Output of a DFT surrogate for real and hypothetical materials

With ML-HSE06, we obtain for Ga4C3(0001) surface (No. 166) (from the bulk band edges) an ionization potential (IP) of 4.43 eV. With ML-HSE06, we obtain for Ba(BrO3)2·H2O(11-1) surface (No. 9) (from the bulk band edges) an ionization potential (IP) of 8.01 eV. With ML-r2SCAN+rVV10, we obtain for B12H6Br2Cu2SnN8(100) surface (No. 15) (from the bulk band edges) an ionization potential (IP) of 4.93 eV. With ML-r2SCAN+U, we obtain for the (010) surface of ZrTaNbON4 (Cmc21) (from the bulk band edges) an ionization potential (IP) of 6.54 eV. With ML-HSE06, we obtain for CoBiF6(20-1) surface (No. 6) (from the bulk band edges) an ionization potential (IP) of 9.80 eV. Calculations on the (110) surface of Zn2InNbN4 (Pmn21) (from the bulk band edges) with ML-HSE06 yield an ionization potential (IP) of 5.99 eV. Calculations on the (100) surface of SrNdCuO3 (Pnma) (from the bulk band edges) with ML-HSE06 (remark: 4f levels left out) yield an ionization potential (IP) of 4.68 eV. Calculations on Ca2SrBa3Te6(11-2) surface (No. 12) (from the bulk band edges) with ML-HSE06 yield an ionization potential (IP) of 4.77 eV.